Machine-learning estimates, not calculations

Calculations on one Fe atom in place of a host Hf atom adjacent to Ta at a site normally held by Hf in monoclinic HfO2 with ML-estimated HSE06 (remark: shallow levels aren't counted) yield a -2/-3 thermodynamic level (from VBM) of 5.58 eV.
With estimated HSE06, we obtain for Ag at a site normally held by Si paired with an interstitial Na atom at nearest-neighbour distance in α-quartz SiO2 (P3221) (remark: shallow levels aren't counted) a -1/-2 thermodynamic level (from VBM) of 3.94 eV.
Calculations on the Ga_Si-Y_Si pair in sinoite (Si2N2O) with ML-HSE06 (remark: shallow levels aren't counted) yield a transition level above valence band (-1/-2) of 2.35 eV.
Calculations on substitutional C on the O sublattice next to interstitial Co in monoclinic ZrO2 with ML-HSE06 (remark: shallow levels aren't counted) yield a +1/0 ionization level above the VBM of 2.77 eV.
With surrogate HSE06, we obtain for Ga substituting for Si paired with an extra C atom between lattice sites at nearest-neighbour distance in zinc-blende SiGe (F-43m) (an ordered alloy) (remark: shallow levels aren't counted) a +1/0 thermodynamic level (from VBM) of 0 eV.
Calculations on a defect pair of oxygen incorporated on the nitrogen sublattice and vanadium in an interstitial position in wurtzite aluminium nitride with ML-estimated HSE06 (remark: shallow levels aren't counted) yield a (+1/0) defect level above the top of the valence band of 4.33 eV.
With estimated HSE06, we obtain for an extra, interstitial oxygen atom beside phosphorus substituting for oxygen in β-Ga2O3 (remark: shallow levels aren't counted) an energy of the +5/+3 transition above the valence band top of 1.26 eV.
Calculations on La substituting for Si next to Na substituting for Hf in hafnon (HfSiO4) with ML-HSE06 (remark: shallow levels aren't counted) yield a ε(-3/-4) referenced to the valence band edge of 2.83 eV.
With ML-estimated HSE06, we obtain for the nearest-neighbour pair of O occupying one N site and one Li atom in place of a host B atom in h-BN (P63/mmc) (remark: shallow levels aren't counted) a 0/-1 level, VBM-referenced of 1.53 eV.
Calculations on Ge substituting for Zr and B at a site normally held by Zr on neighbouring sites in Hf0.5Zr0.5O2 in hafnia's polar orthorhombic form, with Hf and Zr in alternate (001) planes with ML-predicted HSE06 (remark: shallow levels aren't counted) yield a +2/+1 level relative to the VBM of 0.6 eV.
With surrogate HSE06, we obtain for interstitial Cl beside a V_O vacancy in rutile TiO2 (P42/mnm) (remark: shallow levels aren't counted) a +3/+2 level, VBM-referenced of 1.98 eV.
Calculations on the Ca_In-O_i pair in bixbyite In2O3 with estimated HSE06 (remark: shallow levels aren't counted) yield a +2/+1 ionization level above the VBM of 0.18 eV.
With ML-HSE06, we obtain for substitutional As on the P site directly beside an extra Fe atom between lattice sites in zinc-blende InP (remark: shallow levels aren't counted) a +2/+1 ionization level above the VBM of 0.23 eV.
Calculations on a vacancy on the O site beside substitutional Al on the O sublattice in α-Al2O3 with surrogate HSE06 (remark: shallow levels aren't counted) yield a E(+2/+1) − E_VBM of 3.62 eV.
Calculations on the Pd_Si-S_Si pair in diamond cubic Si with estimated HSE06 (remark: shallow levels aren't counted) yield a thermodynamic +1/0 level above the valence band of 0.67 eV.
With estimated HSE06, we obtain for a F atom at an interstitial site next to interstitial N in wurtzite GaN (remark: shallow levels aren't counted) a E(-1/-2) − E_VBM of 3.03 eV.
With ML-estimated HSE06, we obtain for Hf on Ga's site next to S on P's site in zinc-blende GaP (remark: shallow levels aren't counted) a +2/0 level, VBM-referenced of 1.96 eV.
With ML-estimated HSE06, we obtain for the Fe_Ga-Y_In pair in InGaZnO4 (P2/m) (an ordered alloy) (remark: shallow levels aren't counted) a position of the 0/-1 level above the VBM of 2.74 eV.
With ML-predicted HSE06, we obtain for the nearest-neighbour pair of a single Te atom replacing O and the P-on-Y substitution in cubic Y2O3 (Ia-3) (remark: shallow levels aren't counted) a transition level above valence band (+6/+4) of 0.45 eV.
Calculations on a complex of Ag substituting for Zn and Mo at a Zn site in B4 ZnO with ML-estimated HSE06 (remark: shallow levels aren't counted) yield a position of the +3/+2 level above the VBM of 0.15 eV.
With ML-estimated HSE06, we obtain for F replacing a S atom paired with an extra, interstitial Co atom in bulk 2H-MoS2 (remark: shallow levels aren't counted) a position of the +2/+1 level above the VBM of 0.1 eV.
With surrogate HSE06, we obtain for Cl occupying one C site paired with Au substituting for Si at nearest-neighbour distance in 4H-SiC (remark: shallow levels aren't counted) a transition level for +2/+1 relative to the VBM of 0.74 eV.
With surrogate HSE06, we obtain for N on O's site next to P on Mg's site in periclase (MgO) (remark: shallow levels aren't counted) a ε(+3/+2) above the valence band maximum of 0.03 eV.
With ML-estimated HSE06, we obtain for W on Ce's site next to interstitial Co in cubic CeO2 (remark: shallow levels aren't counted) a -1/-2 level, VBM-referenced of 3.44 eV.
Calculations on Ca on W's site next to interstitial O in bulk 2H-WSe2 with ML-estimated HSE06 (remark: shallow levels aren't counted) yield a thermodynamic charge transition level (-2/-3) from the valence band of 1.23 eV.
Calculations on Ge on Sn's site next to interstitial N in rutile SnO2 with surrogate HSE06 (remark: shallow levels aren't counted) yield an energy of the +3/+2 transition above the valence band top of 0.6 eV.
Calculations on C on Ga's site next to interstitial Sb in zinc-blende GaSb with surrogate HSE06 (remark: shallow levels aren't counted) yield a transition level above valence band (+2/+1) of 0.03 eV.